Estimates for ideal, clean interfaces

tetragonal Cr5B3(001) grown on L12 HfIr3(100) | ML-r2SCAN+rVV10 | work of separation 6.89 J/m²
cubic Ir(110) grown on cubic NiAl(110) | ML-r2SCAN+rVV10 | work of separation 4.53 J/m²